Output of a DFT surrogate (not calculations).

We ran an ML model of a dielectric-dependent hybrid with spin–orbit coupling on a PbSn0.75Ti0.25O3/NaSbO3 heterostructure on K0.5Ag0.5TaO3(001) (remark: this method failed a lab check) and found that its valence band offset Ev(PbSn0.75Ti0.25O3) − Ev(NaSbO3) is 1.31 eV.
We ran an ML model of a dielectric-dependent hybrid with spin–orbit coupling on a SrSnO3/SrHfO3 heterostructure on PbHfO3(001) (remark: this method failed a lab check) and found that its valence band offset Ev(SrSnO3) − Ev(SrHfO3) is -0.09 eV.